Rough figures, taken from calculations and perturbed at random

Calculations on a nearest-neighbor pair of interstitial O and a Zr_Y substitution in cubic Y2O3 with approximate HSE06 yield a complex binding energy with E_F at the conduction band's bottom of -0.06 eV. With approximate HSE06, we obtain for Be at a site normally held by Al immediately neighbouring Ge at a site normally held by Al in 2H-AlN a location of ε(+1/0) above the valence band edge of 0.06 eV. With approximate HSE06, we obtain for a nearest-neighbor pair of an O_N substitution and B in place of one Si atom in β-Si3N4 (remark: the host may rearrange around O_N(-3); some electrons of O_N(-3) may be the host's own) a complex binding energy with E_F at the conduction band's bottom of -1.86 eV. With approximate r2SCAN, we obtain for B migration by the vacancy mechanism in Ge [Fd-3m] (diamond-cubic, on Ge's site, paired with a vacancy of Ge, charge -1) (remark: At the lowest form or the saddle a carrier is only weakly bound, and spreads over much of the supercell) an activation energy for migration (in all three dimensions) of 2.1 eV. With approximate r2SCAN, we obtain for the +1 state of diffusing Br interstitials in α-Al2O3 a rate-limiting migration barrier (in all three dimensions) of 1.56 eV. With approximate r2SCAN, we obtain for the +3 state of interstitial Sb in SiC (3C) (remark: r2SCAN's barrier changed by -0.59 eV from the smaller supercell to the larger, so it may not be converged in the cell's size; In r2SCAN a form with the displaced host atom further from the guest, or the host further rearranged, lies up to 0.5 eV below the lowest compact form) a migration energy (in all three dimensions) of 3.31 eV. With approximate HSE06, we obtain for yttrium substituting for zirconium paired with yttrium in place of one zirconium atom in zircon, ZrSiO4 a transition level above valence band (-1/-2) of 1.01 eV. Calculations on Ti_Nb + V_Nb complex in bcc Nb with approximate r2SCAN yield an energy barrier for diffusion (excluding formation) (in all three dimensions) of 0.58 eV. Calculations on a complex of substitutional Se on the As site and O at a site normally held by As at nearest-neighbour separation in zinc-blende GaAs with approximate HSE06 yield an energy gain upon O_As(+1) + Se_As(+1) → O_As–Se_As(+2) of -0.44 eV. With approximate HSE06, we obtain for Cl migration by the interstitial mechanism in SrTiO3 [I4/mcm] (tetragonal, charge -1) a migration barrier (in all three dimensions) of 1.3 eV. With approximate HSE06, we obtain for Br on interstitial sites in the -1 charge state in fluorite CaF2 a migration barrier (within the (1 1 1) plane) of 0.95 eV. Calculations on Ti in place of one Mg atom next to a H atom at an interstitial site in MgO [Fm-3m] with approximate HSE06 yield a location of ε(+1/0) above the valence band edge of 4.2 eV. Calculations on a complex of In substituting for Ga and Mg on the Ga site in wurtzite GaN [P63mc] with approximate HSE06 (remark: a level of In_Ga–Mg_Ga(0) may be missing) yield a transition level above valence band (0/-1) of 0.19 eV. With approximate HSE06, we obtain for an extra, interstitial H atom beside a missing Sn atom in rutile SnO2 [P42/mnm] (remark: v_Sn–H_i can rearrange into a lower defect; v_Sn can rearrange into a lower defect) a binding energy (positive if they attract) (v_Sn(-3) + H_i(+1) → v_Sn–H_i(-2)) of 2.6 eV. Calculations on substitutional C on the B site next to N substituting for B in bulk hexagonal BN with approximate HSE06 yield an energy of the +2/+1 transition above the valence band top of 0.59 eV. Calculations on the Li_Ga-N_O pair in β-Ga2O3 with approximate HSE06 yield a depth of the -2/-3 level below the CBM of 0.42 eV.